an ML model of a dielectric-dependent hybrid+SOC predicts that the Pb0.5Ba0.5SnO3–BaSn0.5Zr0.5O3 heterointerface on KNbO3(001) (remark: this method failed a lab check) has a conduction band offset ΔEc (positive if lower in Ba0.5Pb0.5SnO3) of 3.00 eV.
ML-r²SCAN+rVV10 gives Au2SnSiTe4 (I222) (at 300 K) a κL (isotopically pure) of 0.49 W m-1 K-1.
ML-DFT-r2SCAN gives SnCaB12C (Imma) (remark: without LO-TO splitting) a maximum zone-center phonon frequency (no LO-TO splitting) of 1197 cm^-1.
ML-revTPSS predicts that BiGaPd5 (P4/mmm) has a formation energy of -0.39 eV atom⁻¹.
ML-r²SCAN+rVV10 with HSE06 band edges gives cubic PbTiO3(100)/trigonal SrMg2As2(0001) a valence band offset ΔEv (positive if lower in SrMg2As2) of -2.18 eV.
ML-r²SCAN+rVV10 predicts that rhombohedral CuInO2(11-20) grown on rhombohedral RbTmO2(0001) (remark: this method failed a lab check) has an ideal work of separation of 0.44 J/m^2.
ML-r²SCAN+rVV10 predicts that a-Si0.52Se0.34P0.08Ag0.06 (remark: a learned potential made the glass) has an E of 53 GPa.
ML-DFT-r2SCAN gives V7PdCa12O32 (Cc) a r2SCAN-BTE orientationally averaged lattice thermal conductivity at 300 K in the isotopically pure limit of 1.34 W m-1 K-1.
ML-DFT-r2SCAN gives a neutral Ga vacancy in CaHfGa2AgPt3 (F-43m) (Ga-rich) an E_form of 1.59 eV.
ML-DFT-r2SCAN gives Nb2Ca4O9 (P63/m) (remark: without LO-TO splitting) a maximum zone-center phonon frequency (no LO-TO splitting) of 823 cm^-1.
ML-r²SCAN+U predicts that Li2CeYF8 (P4/nmm) (at 300 K) has a κL (isotopically pure) of 3.4 W m-1 K-1.
ML-DFT-r2SCAN predicts that Ba-doped Mo at 400 K has a segregation free energy at grain boundaries (ΔF_seg) of -2.55 eV.
ML-r²SCAN+rVV10 gives OsRbH2Cl8 (P-1) an average electron effective mass of 11.6 m_e.
ML-DFT-HSE06 predicts that W4Rh3CoN12 (P1) has an estimated E_gap of 0.68 eV.
ML-r²SCAN+rVV10 gives the RhTe2/single-layer WSe2 contact a work of adhesion W_adh for rigid separation of 0.32 J/m^2.
ML-r²SCAN+rVV10 gives a-CH (atomic ratio C:H = 73:27, density 2.080 g/cm³) (remark: a learned potential made the glass) a formation energy per atom of 0.30 eV atom⁻¹.